Estimates, from a fitted model

Columns: ML-estimated elastic modulus [gigapascals]; ML-estimated thermal conductivity κ [W/(m K)]; ML-estimated bulk modulus [GPa]
TiHf4InN4 = 289, 10, 210
Bi2Ag = 42.3, 14, 56
Ge₀.₈₁As₀.₁₉ = 91, 4.9, 56
Ca₃Co(CS)₃ = 65, 2.8, 56
ZrTa₀.₀₄₄Ir₀.₈₃₆ = 156, 8, 191
TiVMo = 152, 24, 175
CoV = 187, 37, 199
InWP2S9 = 27.7, 1.8, 16.5
Cr₂MgC (P6₃/mmc) = 217, 13, 142
TiHf₄TaN₄ = 358, 20, 244
BaH₁₄Br₂N₂ = 22.3, 1.2, 15.6
Nb₀.₉₈Ta₀.₀₂C₀.₉₆ = 474, 63, 299
O3CoSi6N6 = 244, 13, 176
DyAl₂H₃C₃ = 158, 6.0, 84
Mn₆AlGa₄Si = 164, 10, 103
Pd₀.₉₁Pt₀.₀₉ = 145, 62, 205
Zr₀.₃Cr₂.₇ = 231, 20, 172
Ti₅H₂I₂N = 124, 3.8, 92
Ca₂BaO₃ = 145, 4.1, 96
Yb₀.₆₀₀₃Gd₀.₆₆₇Er₀.₆₆₇Lu₀.₀₆₆₇Si₂O₇ = 177, 3.8, 149
Al₁.₆₉Pt₂.₃₁ = 200, 20, 201
Cu₂H₃Ge₄O = 44.9, 6.0, 36.4
Zr₄HfB₄N = 335, 32, 192
MnAlN₂ = 228, 23, 173
FePtCu = 176, 46, 181
HAu6Cl4O2 = 20.6, 0.67, 31.9
Cr₀.₂Ru₀.₈ = 411, 37, 281
VFe₂ = 237, 16, 203
Cs₄SnSe₄ = 16.0, 0.50, 14.0
SrH₂O₂ = 48.4, 8, 31.8
Ta₀.₇Fe₀.₃ = 251, 15, 223
Ti₄GaN₃ = 315, 8, 222